Estimates for ideal, clean interfaces

| crystal | functional | remark | work per unit area to separate the interface into two free surfaces [J m-2] |
|---|---|---|---|
| MgPd(111)/PdGa(111) stack | ML-predicted r²SCAN+rVV10 | - | 2.9 |
| ThN(110)/PbS(110) stack | ML-predicted r²SCAN+rVV10 | this method failed a lab check: work of separation | 1.7 |
| NbGa3(001)/CdP2(100) stack | ML-predicted r²SCAN+rVV10 | this method failed a lab check: work of separation | 1.4 |
| TaO2(101)/Ru4Si3(010) stack | ML-predicted r²SCAN+rVV10 | - | 2.4 |